Sr5In2P6 (Pbam) / ML-r2SCAN+rVV10 / average electron effective mass 0.37 m_0
Sc3CrSe2S6 (P-1, no. 2) / ML-r2SCAN+rVV10 / average electron effective mass 1.58 m_0
CsK2Au3P2 (R-3m) / ML-r2SCAN+rVV10 / average electron effective mass 0.28 m_0
C13H10BrN5O8 (P1) / ML-r2SCAN+rVV10 / average electron effective mass 8.7 m_0
Ca5In4Sb6 (Pmmn) / ML-r2SCAN+rVV10, without spin-orbit coupling, over all directions / average electron effective mass 0.33 m_0
Sr2Bi3V3O14 (P2/m, no. 10) / ML-DFT-r2SCAN / average electron effective mass 2.51 m_0
K6AcIn2P5 (P63/mmc) / ML-r2SCAN+rVV10 / average electron effective mass 0.31 m_0
Cs2W3O9(TeO3) (P-1, no. 2) / ML-DFT-r2SCAN / average electron effective mass 4.8 m_0
Ca4Si4Ge13 (P2_1, no. 4) / ML-DFT-r2SCAN / average electron effective mass 0.37 m_0
C13H8BrAlOS (P2_1, no. 4) / ML-r2SCAN+rVV10 / average electron effective mass 5.8 m_0
Tm11Y5O24 (C2, no. 5) / ML-DFT-r2SCAN / average electron effective mass 0.53 m_0
ZnCuNiTeO6 (Pna2_1, no. 33) / ML-DFT-r2SCAN / average electron effective mass 6.1 m_0
CsAsTe (I-4, no. 82) / ML-r2SCAN+rVV10 / average electron effective mass 0.71 m_0
CaAgAlF6 (P-31c, no. 163) / ML-DFT-r2SCAN / average electron effective mass 0.62 m_0
Sr2AgO3 (Cmcm, no. 63) / ML-r2SCAN+rVV10 / average electron effective mass 1.70 m_0
AgGeTaO5 (C2/c) / ML-DFT-r2SCAN / average electron effective mass 0.55 m_0